# Neural-network predictions for real and hypothetical materials (not simulated directly)

compound; method; intergranular segregation free energy [eV]
As solute in Cu at 900 K; ML-r²SCAN; -0.6
Bi solute in Ta at 850 K; ML-r²SCAN; -0.7
La solute in Al at 850 K; ML-r²SCAN; -1.8
As solute in Cu at 500 K; ML-r²SCAN; -0.6
In solute in Ag at 550 K; ML-r²SCAN; -0.1
Nb solute in Al at 750 K; ML-r²SCAN; -0.4
Hf solute in Ti at 650 K; ML-r²SCAN; -0.1
C solute in Ir at 750 K; ML-r²SCAN; -1.2
Se solute in Ni at 900 K; ML-r²SCAN; -0.9
Be solute in Ir at 700 K; ML-r²SCAN; -0.7
V solute in Pt at 600 K; ML-r²SCAN; 0.0
N in Pt at 700 K; ML-r²SCAN; -0.3
C in Al at 900 K; ML-r²SCAN; -0.4
Sn solute in Cu at 700 K; ML-r²SCAN; -0.6
Tc in Cu at 800 K; ML-r²SCAN; -0.3
Mo solute in Al at 600 K; ML-r²SCAN; -0.3